Note: every value here is a machine-learned estimate of the named method's result; none was calculated or measured. Some random noise has been added.

[estimated HSE06] The neutral complex binding energy for an extra Zn atom between lattice sites immediately neighbouring one N atom in place of a host Se atom in zinc-blende ZnSe is about 2.6 eV.
[estimated r2SCAN+rVV10] The interfacial work of separation for Sn(100) in contact with TiN(001) (rock salt structure) across an interface containing 3.4 atoms of Cl per square nanometre (remark: this method has passed no lab check, and failed one on pairs that react) is 0.45 J/m².
For the Au interstitial in the first coordination shell of the La_Ge substitutional defect in Ge, the estimated HSE06 pair dissociation energy (energy needed to split the neutral pair into isolated neutral defects) is 2.06 eV.
For reference, the estimated HSE06 neutral-pair binding energy (positive when the pair is more stable than its separate neutral parts) for the Ag interstitial with one Hf atom in an interstitial position as its nearest neighbour in Si3N4 is 0.89 eV.
